Surrogate-model predictions

A Co interstitial beside F on the O site in monoclinic HfO2 (P21/c) was studied in ML-predicted HSE06 (remark: shallow levels aren't counted), where its +2/+1 level, VBM-referenced equals 3.82 eV.
Te on O's site next to W on Y's site in cubic Y2O3 (Ia-3) was studied in surrogate HSE06 (remark: shallow levels aren't counted), where its ε(+3/+2) above the valence band maximum equals 2.36 eV.
Within estimated HSE06, Sc substituting for Ga and interstitial C side by side in wurtzite GaN (remark: shallow levels aren't counted) is found to have a ε(+2/+1) referenced to the valence band edge of 1.13 eV.
Within ML-HSE06, the O_Al-Cu_i complex in α-Al2O3 (R-3c) (remark: shallow levels aren't counted) is found to have a E(+1/0) − E_VBM of 3.21 eV.
C on Se's site next to interstitial H in zinc-blende ZnSe (F-43m) was studied in surrogate HSE06 (remark: shallow levels aren't counted), where its (0/-1) level measured from the valence band maximum equals 0.44 eV.
C occupying one Si site and K at a site normally held by Si side by side in low quartz (SiO2) was studied in estimated HSE06 (remark: shallow levels aren't counted), where its transition level above valence band (-1/-2) equals 3.36 eV.
A vacancy left by a missing C atom and Au substituting for Si side by side in 4H-SiC was studied in ML-predicted HSE06 (remark: shallow levels aren't counted), where its transition level above valence band (+1/0) equals 0.93 eV.
Within ML-estimated HSE06, the Al_Si-Na_Hf complex in hafnon, HfSiO4 (remark: shallow levels aren't counted) is found to have a -2/-3 ionization level above the VBM of 2.05 eV.
A Mo atom occupying a Zn site paired with Na substituting for Zn in zinc-blende ZnS was studied in surrogate HSE06 (remark: shallow levels aren't counted), where its ε(+1/0) above the valence band maximum equals 1.46 eV.
Within ML-predicted HSE06, a complex of Be replacing a Si atom and a Cr atom at an interstitial site in silicon (remark: shallow levels aren't counted) is found to have a transition level above valence band (0/-1) of 0.46 eV.
Within ML-predicted HSE06, La on Hf's site next to Zn on Hf's site in HfZrO4 (Pc) (an ordered alloy) (remark: shallow levels aren't counted) is found to have a +2/+1 level, VBM-referenced of 0.38 eV.
A complex of a phosphorus atom occupying an antimony site and a beryllium atom at an interstitial site in zinc-blende GaSb was studied in ML-predicted HSE06 (remark: shallow levels aren't counted), where its +2/0 thermodynamic level (from VBM) equals 0.25 eV.
A single Cd atom replacing B and one B atom in place of a host N atom side by side in bulk hexagonal BN was studied in ML-predicted HSE06 (remark: shallow levels aren't counted), where its transition level above valence band (+1/0) equals 1.67 eV.
In on C's site next to P on C's site in diamond was studied in estimated HSE06 (remark: shallow levels aren't counted), where its transition level above valence band (+2/+1) equals 0.28 eV.
Within ML-HSE06, the W_Sn-Cu_i complex in litharge-type SnO (remark: shallow levels aren't counted) is found to have a transition level for +3/+1 relative to the VBM of 0.23 eV.
Ag on Ga's site next to interstitial Fe in beta-Ga2O3 was studied in surrogate HSE06 (remark: shallow levels aren't counted), where its transition level above valence band (+2/+1) equals 0.68 eV.
Within estimated HSE06, the Al-on-Si substitution in the first coordination shell of one Sn atom in place of a host Si atom in beta-Si3N4 (P63/m) (remark: shallow levels aren't counted) is found to have a transition level above valence band (0/-1) of 0.68 eV.
Within ML-predicted HSE06, Cu on Ti's site next to F on O's site in anatase TiO2 (I41/amd) (remark: shallow levels aren't counted) is found to have a transition level above valence band (0/-1) of 1.69 eV.
A Zn_Be substitution next to interstitial chlorine in wurtzite BeO (P63mc) was studied in surrogate HSE06 (remark: shallow levels aren't counted), where its -1/-3 thermodynamic level (from VBM) equals 8.7 eV.
Within ML-HSE06, the Ge vacancy immediately neighbouring the Ca_Ge substitutional defect in quartz-type GeO2 (remark: shallow levels aren't counted) is found to have a thermodynamic charge transition level (-2/-3) from the valence band of 4.88 eV.
Within surrogate HSE06, the Ti_Si substitutional defect with the Hf-on-Si substitution as its nearest neighbour in orthorhombic Si2N2O (remark: shallow levels aren't counted) is found to have a position of the 0/-1 level above the VBM of 4.31 eV.
Within ML-predicted HSE06, As on O's site next to F on O's site in bixbyite In2O3 (Ia-3) (remark: shallow levels aren't counted) is found to have a location of ε(+2/0) above the valence band edge of 1.62 eV.
The nearest-neighbour pair of one Se atom in place of a host S atom and Mg on the W sublattice in 2H-WS2 (P63/mmc) was studied in estimated HSE06 (remark: shallow levels aren't counted), where its E(-1/-2) − E_VBM equals 0.7 eV.
Within ML-estimated HSE06, Ba replacing a Zr atom paired with Ta in place of one Zr atom in monoclinic ZrO2 (P21/c) (remark: shallow levels aren't counted) is found to have a +1/-1 ionization level above the VBM of 1.43 eV.